Rough figures, taken from calculations and perturbed at random.

Note on S on O's site next to a vacancy of O in β-Ga2O3 (C2/m): metastable transition level below conduction band (+2/+1) with approximate HSE06 is about 0.5 eV.
For Mg on Hf's site next to W on Hf's site in monoclinic HfO2 (P21/c) (remark: the host may rearrange around Mg_Hf–W_Hf(+2)), approximate HSE06 gives the metastable transition level below conduction band (+2/+1) as about 4.55 eV.
Estimated metastable transition level below conduction band (+3/+2) for Cl on O's site next to a vacancy of O in wurtzite ZnO (P63mc) (approximate HSE06): about 1.23 eV.
System: P on C's site next to interstitial H in 4H-SiC (P63mc); functional: approximate HSE06; metastable transition level below conduction band (+1/0): about 2.67 eV.
The approximate HSE06 prediction for the metastable transition level below conduction band (+3/+2) of the Si_Ga–C_O complex in monoclinic Ga2O3 is about 1.8 eV.
Applied to the Ge_Si–F_C complex in 4H-SiC, approximate HSE06 gives the metastable transition level below conduction band (+2/+1) as about 2.30 eV.
In the case of Al on Zn's site next to a vacancy of Se in zinc-blende ZnSe (F-43m), the metastable transition level below conduction band (+3/+2) from approximate HSE06 is about 1.51 eV.
Entry for C on O's site next to a vacancy of O in bixbyite In2O3 (Ia-3): approximate HSE06 metastable transition level below conduction band (+1/0) = about 0.8 eV.
Method: approximate HSE06; property: metastable transition level below conduction band (+1/0); structure: B on C's site next to interstitial C in 4H-SiC (P63mc) (remark: B_C–C_i(+1) has rearranged away from the named sites); value: 0.11 eV.
We report the approximate HSE06 metastable transition level below conduction band (+2/+1) for the V_Zn–Al_Zn complex in indium gallium zinc oxide InGaZnO4 (P2/m, modeled as an ordered alloy) (remark: the host may rearrange around Al_Zn–v_Zn(+2); a lower state of Al_Zn–v_Zn(+2) may be missing) as 2.29 eV.
